{"compound": "BaTiO₃/SrHf₀.₅Zr₀.₅O₃ heterojunction, (001) orientation, at the in-plane lattice constant of SrTiO₃", "method": "an ML model of a dielectric-dependent hybrid with spin–orbit coupling", "remark": "this method failed a lab check", "electron barrier from the first layer into the second [eV]": 2.08}
{"compound": "ordered CaHg₀.₅Zn₀.₅S₂", "space_group": "I4̄2m, tetragonal", "method": "ML-r2SCAN", "mean lattice thermal conductivity with one isotope of each element at 300 K by the Boltzmann equation in r2SCAN [W/(m K)]": 1.55}
{"compound": "Fm3̄m TiN(100) on top of P4₂/mmc PtS(101)", "method": "ML-r²SCAN+rVV10 with HSE06 band edges", "remark": "this method failed a lab check", "electron barrier [eV]": 0.76}
{"compound": "CdFe4V2O12", "space_group": "P63/mmc", "method": "ML-r²SCAN+U", "bulk modulus [GPa]": 140}
{"compound": "PtCs₂O₂", "space_group": "P4̄m2, tetragonal", "method": "ML-HSE06", "estimated band gap [eV]": 2.87}
{"compound": "Al₂Ga₄Te₃S₃", "space_group": "Cmc2₁, orthorhombic", "method": "ML-r²SCAN+rVV10", "mean electron effective mass [electron masses]": 0.48}
{"compound": "ordered MgTe₀.₇₅S₀.₂₅", "space_group": "Pmn2₁, orthorhombic", "method": "ML-r²SCAN+rVV10", "shear modulus [GPa]": 14.1}
{"compound": "In2IrO5", "space_group": "P2/m", "method": "ML-r2SCAN", "shear modulus [GPa]": 67}
{"compound": "KNb3O8", "space_group": "Ibam", "system": "interstitial O", "method": "ML-r²SCAN with HSE06 band edges", "remark": "further charges may be stable", "transition level above valence band (+1/0) [eV]": 1.55}
{"compound": "Rh₃V₂MgSb₃ (010) surface", "space_group": "Cc, monoclinic", "method": "ML-BEEF-vdW, on RPBE's structures", "adsorption energy of CO by BEEF-vdW [eV]": -1.60}
{"compound": "monolayer GeS on Ru(10-11)", "method": "ML-r²SCAN+rVV10", "unrelaxed work of separation [J/m²]": 3.54}
{"compound": "CuZn2AlTe4", "space_group": "I-42m", "method": "ML-r²SCANh", "remark": "without LO-TO splitting", "highest zone-center phonon frequency [cm⁻¹]": 309}